formula & functional & remark & result \\
\hline
amorphous S₁₃As₁₈Te₆₉ & ML-HSE06 & a learned potential made the glass & predicted electronic band gap ignoring tail states 1.29 eV \\
amorphous In₃₃Se₆₇ & ML-HSE06 & a learned potential made the glass & predicted electronic band gap ignoring tail states 1.93 eV \\
amorphous 82SiO₂-18MgO (mol%) & ML-r2SCAN & a learned potential made the glass & predicted gap with tail states 4.59 eV \\
amorphous Mg₀.₅₉Si₀.₄₁O₀.₇₀₅N₀.₄₇ & ML-r2SCAN & a learned potential made the glass & predicted gap with tail states 2.97 eV \\
amorphous 87.6SiO₂-6.7Y₂O₃-3.9Ta₂O₅-1.7La₂O₃ (mol%) & ML-r2SCAN & a learned potential made the glass & predicted gap with tail states 4.40 eV \\
amorphous Sb₉Ga₅Te₇₂Se₁₄ & ML-r2SCAN+D3 & a learned potential made the glass & predicted electronic band gap ignoring tail states 0.90 eV \\
amorphous 39.9Ga₂O₃-60.1SrO (mol%) & ML-HSE06 & a learned potential made the glass & predicted gap with tail states 4.29 eV \\
amorphous As₁₈Sb₂₁Si₁₆Se₄₅ & ML-HSE06 & a learned potential made the glass & predicted electronic band gap ignoring tail states 1.97 eV \\
amorphous 45TiO₂-28SiO₂-27SrO (mol%) & ML-HSE06 & a learned potential made the glass & predicted gap with tail states 4.48 eV \\
amorphous Ge₃₁Si₁₁Se₃₅Te₂₃ & ML-HSE06 & a learned potential made the glass & predicted electronic band gap ignoring tail states 1.76 eV \\
amorphous As27Ge4Se37S32 & ML-HSE06 & a learned potential made the glass & predicted electronic band gap ignoring tail states 2.47 eV \\
amorphous Ge₁₄As₃₄Se₂₆Te₂₆ & ML-r2SCAN+D3 & a learned potential made the glass & predicted electronic band gap ignoring tail states 1.28 eV \\